Estimated by a model fitted to DFT

the antifluorite K2Te(110)/orthorhombic Ag2SeO4(011) interface was studied in surrogate r2SCAN+rVV10, where its interfacial work of separation equals 1.06 J/m2.
the hexagonal Hf5Ge3(10-10)/monoclinic LaTaO4(100) interface was studied in surrogate r2SCAN+rVV10 (remark: this method failed a lab check: work of separation), where its interfacial work of separation equals 2.03 J/m2.
Within surrogate r2SCAN+rVV10, the cubic Ir(100)/tetragonal Nb4N5(100) interface is found to have an interfacial work of separation of 3.81 J/m2.
Within surrogate r2SCAN+rVV10, the rhombohedral CaCO3(10-11)/columbite CaNb2O6(100) interface is found to have an interfacial work of separation of 1.21 J/m2.
Pnma Sb2Se3(101) on P63/mmc YSF(10-10) was studied in surrogate r2SCAN+rVV10, where its interfacial work of separation equals 0.46 J/m2.
the tetragonal Y2BiO2(001)/C15 YRh2(100) interface was studied in surrogate r2SCAN+rVV10, where its interfacial work of separation equals 2.81 J/m2.
Within surrogate r2SCAN+rVV10, Pd(111) bonded to Si-terminated RuSi(111) (caesium chloride structure) (remark: this method has passed no lab check, and failed one on pairs that react) is found to have an interfacial work of separation of 4.29 J/m2.
Within surrogate r2SCAN+rVV10, the bcc Cr(110)/hexagonal TiSe(10-10) interface is found to have an interfacial work of separation of 2.34 J/m2.
the trigonal HfSe2(0001)/cubic BP(110) interface was studied in surrogate r2SCAN+rVV10, where its interfacial work of separation equals 0.29 J/m2.
Fm-3m Ir(110) on I-42d CuAlS2(101) was studied in surrogate r2SCAN+rVV10 (remark: this method failed a lab check: work of separation), where its interfacial work of separation equals 2.12 J/m2.
Within surrogate r2SCAN+rVV10, the L12 NbIr3(111)/wurtzite-derived Mg2PN3(100) interface (remark: this method failed a lab check: work of separation) is found to have an interfacial work of separation of 1.83 J/m2.
Fdd2 Ag2O3(010) on Fd-3m MgIn2S4(100) was studied in surrogate r2SCAN+rVV10, where its interfacial work of separation equals 2.18 J/m2.
the rhombohedral PdCoO2(01-12)/γ-AgI(110) interface was studied in surrogate r2SCAN+rVV10 (remark: this method failed a lab check: work of separation), where its interfacial work of separation equals 0.56 J/m2.
the Cu3Au-type PaIr3(111)/rhombohedral B13C2(0001) interface was studied in surrogate r2SCAN+rVV10, where its interfacial work of separation equals 5.38 J/m2.
the body-centered tetragonal In(001)/CsCl-type HoHg(100) interface was studied in surrogate r2SCAN+rVV10, where its interfacial work of separation equals 2.2 J/m2.
In(101) bonded to PtCoO2(11−20) (delafossite structure) was studied in surrogate r2SCAN+rVV10 (remark: this method has passed no lab check, and failed one on pairs that react), where its interfacial work of separation equals 2.06 J/m2.
the cubic Ca(111)/cubic TiRu(111) interface was studied in surrogate r2SCAN+rVV10, where its interfacial work of separation equals 2.72 J/m2.
Within surrogate r2SCAN+rVV10, Ce(001) bonded to Li3PO4(110) (lithiophosphate structure) (remark: this method failed a lab check: a work of adhesion's change between two substrates) is found to have an interfacial work of separation of 0.71 J/m2.
Within surrogate r2SCAN+rVV10, the monoclinic MnPS3(001)/cubic CuI(110) interface is found to have an interfacial work of separation of 0.19 J/m2.
CuPd(110) bonded to AlF3(11−20) (rhombohedral trifluoride structure) was studied in surrogate r2SCAN+rVV10 (remark: this method failed a lab check: a work of adhesion's change between two substrates), where its interfacial work of separation equals 0.33 J/m2.
the cubic GaAs(110)/orthorhombic Na3AgO2(110) interface was studied in surrogate r2SCAN+rVV10, where its interfacial work of separation equals 0.93 J/m2.
Within surrogate r2SCAN+rVV10, the tetragonal Ba3In2O6(001)/tetragonal GeO2(110) interface is found to have an interfacial work of separation of 0.67 J/m2.
Within surrogate r2SCAN+rVV10, the tetragonal MgF2(110)/cubic BaO(100) interface is found to have an interfacial work of separation of 0.41 J/m2.
Within surrogate r2SCAN+rVV10, the tetragonal ThOTe(001)/tetragonal MgF2(100) interface is found to have an interfacial work of separation of 0.2 J/m2.